| Formula | Space group | System | Method | Remark | Result |
|---|---|---|---|---|---|
| cubic Ar (111)/cubic CaS (100) junction | - | - | ML-r2SCAN+rVV10 with HSE06 band edges | - | valence offset (film less substrate) -5.9 eV |
| film of Cu (111) on α-silicon nitride-structured Si3N4 (0001) | - | - | ML-r2SCAN+rVV10 with HSE06 band edges | - | electron barrier 4.0 eV |
| amorphous Ni79Y21 oxynitride with 63% N | - | - | ML-r2SCAN with HSE06's shift | a learned potential made the glass; this method failed a lab check | predicted Tauc gap 2.8 eV |
| BaTa2S6 (barium tantalum sulfide) | C2/m, no. 12 | - | ML-r2SCAN+rVV10 | - | hole mass 0.9 m_e |
| NiSi2 (110)/monolayer WSSe (S side down) | - | - | ML-r2SCAN+rVV10 with HSE06 band edges | this method failed a lab check | electron barrier 0.9 eV |
| I4/mmm In(101) on Fd-3m ZnAl2O4(110) | - | - | ML-r2SCAN+rVV10 with HSE06 band edges | this method failed a lab check | electron barrier 2.2 eV |
| ordered Hg0.5Cd0.5S | I-42d, no. 122 | temperature: 300 | ML-r2SCAN+rVV10 | - | mean lattice thermal conductivity with one isotope of each element at 300 K by the Boltzmann equation in r2SCAN 0.7 W/(m K) |
| ErNiSi2 (erbium nickel silicide) | Cmcm, no. 63 | - | ML-r2SCAN, quasi-harmonic to first order | - | mean linear thermal expansion at 300 K by r2SCAN 10 10⁻⁶/K |
| TlSnTeBr | R3m, no. 160 | - | ML-r2SCAN+rVV10 | - | mean electron mass 0.25 m_e |
| TlNb5Se8 | C2/m | (10-1) surface | ML-r2SCAN | - | work function 4.5 eV |
| S12H8B2Br2O2 | P21/c, no. 14 | - | ML-HSE06 | - | predicted band gap 3.6 eV |
| Fr2NaInSb2 (francium sodium indium antimonide) | Cmce, no. 64 | (001) facet, from the bulk band edges | ML-r2SCAN+rVV10 | - | ionization energy 2.6 eV |
| Pnma ZrPtGe(001) on P63/mmc BN(0001), fit 2 | - | - | ML-r2SCAN+rVV10 | this method failed a lab check | work of separation 0.4 J/m² |
| YZnAsS | P3m1 | interstitial H | an ML model of the study of a defect (r2SCAN, against HSE06's band edges) | further charges may be stable | defect's formation energy in mid-gap, under the growth that favours it 1.5 eV |
| amorphous BCN:H (16 at.% B, 10 at.% C, 18 at.% N and 56 at.% H, 2.376 g/cc) | - | - | ML-r2SCAN | a learned potential made the glass | static dielectric constant 6.2 |
| amorphous Sb47Se28S10Si15 | - | - | ML-r2SCAN+rVV10 | a learned potential made the glass | density 4.7 g/cm³ |
| NiSi on AlN(000-1) | - | - | ML-r2SCAN | - | interface energy 2.1 J/m² |
| amorphous Nb–Ta–O (22.9 at.% Nb, 5.7 at.% Ta and 71.4 at.% O) | - | - | ML-r2SCAN+rVV10 | a learned potential made the glass | density 4.7 g/cm³ |
| amorphous Zr–Y–Hf–Si–O (13.8 at.% Zr, 12.4 at.% Y, 5 at.% Hf, 4.2 at.% Si and 64.6 at.% O) | - | - | ML-r2SCAN+rVV10 | a learned potential made the glass | formation energy -3.7 eV/atom |
| CrNb2Se6 (chromium niobium selenide) | P-1, no. 2 | - | ML-r2SCAN+rVV10 | - | bulk modulus 33 GPa |
| film of Ba (110) on CaF2 (111) | - | - | ML-r2SCAN+rVV10 | this method failed a lab check | work of separation 0.3 J/m² |
| UO_x-inserted amorphous SiO2/HfO2 | - | - | ML-r2SCAN | a learned potential made the glass; this method failed a lab check; the HfO2 is largely crystalline | threshold shift -0.26 V |
| Ni2In3/InGaP2 (001) | - | - | ML-r2SCAN | - | interface energy 0.8 J/m² |
| AuCoIrIn | F-43m | (100) surface | ML-r2SCAN | - | work function 4.6 eV |
| TiSb2/H-terminated diamond (001) | - | - | ML-r2SCAN with HSE06 band edges | this method failed a lab check | electron barrier 4.9 eV |
| LiLa3ZrTi2O11 | P21/c | - | ML-HSE06 | - | electronic permittivity 4.6 |
| Mg2BeS3 (magnesium beryllium sulfide) | Cc, no. 9 | Be-on-S antisite defect (Be_S) | ML-HSE06 | further charges may be stable | transition level above valence band (0/-1) 3.7 eV |
| Cs3ZnNi3O7 (cesium zinc nickel oxide) | P-1, no. 2 | (001) facet | ML-r2SCAN+U+rVV10 | - | surface energy 0.3 J/m2 |
| Ni4V9O27 (nickel vanadium oxide) | P1, no. 1 | - | ML-r2SCAN+U | - | predicted band gap 0.3 eV |
| YGa/H-terminated diamond (001) | - | - | ML-r2SCAN | - | interface energy 1.3 J/m² |
| orthorhombic Ag2SiO3 (010)/orthorhombic OsP2 (101) junction | - | - | ML-r2SCAN+rVV10 with HSE06 band edges | - | valence offset (film less substrate) -1.0 eV |
| Ni2B/BP (110) | - | - | ML-r2SCAN | - | interface energy 1.9 J/m² |